# Learned estimates of DFT results for possibly hypothetical materials

[ML-r²SCAN] amorphous Sn90P10 oxide (remark: a learned potential made the glass): static k value = 14
[ML-r²SCAN+rVV10] As2HgSr2 [#36]: predicted band gap = 0.4 eV
[ML-r²SCAN+rVV10 with HSE06 band edges] CeO2 (111) (Fm-3m) on a XeF3 (10-1) (P21/c) substrate: valence band lineup (film measured from the substrate) = 1.1 eV
[ML-r²SCAN+rVV10] amorphous Sb22S46Se32 (remark: a learned potential made the glass): energy of formation = 0.0 eV per atom
[ML-r²SCAN+rVV10 with HSE06 band edges] TeO2 (100) (P41212) on a BaAgP (0001) (P63/mmc) substrate: valence band lineup (film measured from the substrate) = -2.9 eV
[ML-r²SCAN] Se in Ir at 750 K: segregation free energy at grain boundaries (ΔF_seg) = -1.4 eV
[ML-r²SCAN] CrMg2S8V3 [#166]: mh = 4 m_0
[ML-r²SCAN+rVV10] RaMg2N2 [P-3m1]: r2SCAN-BTE orientationally averaged lattice thermal conductivity at 300 K in the isotopically pure limit = 6 W/(m K)
[ML-r²SCAN+rVV10] orthorhombic inverse perovskite Ca3GeO [#62], neutral O-site vacancy, O-rich: formation enthalpy = 7.3 eV
[ML-HSE] Cu3Ge3N8NbTa [#2], N-site vacancy (remark: further charges may be stable): trap level Et − Ev (+1/0) = 1.0 eV
[ML-r²SCAN+rVV10] amorphous Si34In26B25Ge15 oxide (remark: a learned potential made the glass): elastic modulus = 62 GPa
[ML-r²SCAN] CrS6Sc3 [#148] (remark: without LO-TO splitting): ω_max(Γ) = 366 cm-1
[ML-HSE] FeC6N6H4 [P21/c]: predicted band gap = 5.0 eV
[ML-r²SCAN+rVV10 with HSE06 band edges] ThN (100) (Fm-3m)/Zn2V2O7 (110) (C2/m) stack (remark: this method failed a lab check): n-type barrier height = 0.3 eV
[ML-r²SCAN] MgCrGaO4 [P4122], (100) surface: surface energy = 1.8 J m⁻²
[ML-HSE06 + SOC] AlAs0.5P0.5/Al0.1875Ga0.8125As on GaSb(001) (remark: this method failed a lab check): valence band lineup (first layer measured from the second layer) = -0.5 eV
[ML-r²SCAN+rVV10] CaCoNdO4 [#107]: electron band mass = 0.6 m_0
[ML-r²SCAN+U] Cr2Ge4MgO12 [#5]: predicted band gap = 3.0 eV
[ML-r²SCAN] Ba6CuRh [#148]: formation energy = -0.1 eV per atom
[ML-r²SCAN] Mg2PYb2 [#12]: compression modulus = 43 GPa
[ML-r²SCAN with HSE06's shift] amorphous Ge35In17S42Te6 (remark: a learned potential made the glass; this method failed a lab check): predicted Tauc bandgap Eg = 0.7 eV
[ML-r²SCAN+rVV10 with HSE06 band edges] Li2Te (111) (Fm-3m) on a SiO2 (10-11) (P3221) substrate, fit 2: valence band lineup (film measured from the substrate) = 4.0 eV
[ML-r²SCAN] Ra2UZrO6 [Ibam]: static dielectric constant ε0 = 27
[ML-r²SCAN] Ba3S5Se [#140] (remark: without LO-TO splitting): ω_max(Γ) = 426 cm-1
[ML-r²SCAN] amorphous HfO2 with a Hf3Mg metal gate (remark: a learned potential made the glass): unrelaxed W_sep = 2.9 J m⁻²
[ML-r²SCAN+rVV10] PbSe3 [#11], (100) face, from the bulk band edges: ionization energy = 4.8 eV
[ML-r²SCAN+U] CaF9Mn2Rb3 [#164]: electron band mass = 0.5 m_0
[ML-r²SCAN+rVV10] HfS6Te2 [#12]: mh = 0.6 m_0
[ML-r²SCAN] amorphous HfSiO4 with an Ir3Ta metal gate (remark: a learned potential made the glass; this method failed a lab check): metal gate effective work function = 4.7 eV
[ML-HSE06 + SOC] In0.6875Al0.0625Ga0.25As0.6875P0.3125/Al0.8125Ga0.1875As0.1875Sb0.8125 on InAs(001) (remark: this method failed a lab check): conduction band lineup (second layer measured from the first layer) = 1.1 eV
[ML-HSE] N4TaYZn2 [#31]: ε_inf = 5.7
[ML-r²SCAN+rVV10 with HSE06 band edges] ZnWO4 (110) (P2/c) on a Mg3BN3 (10-12) (P63/mmc) substrate: valence band lineup (film measured from the substrate) = -2.6 eV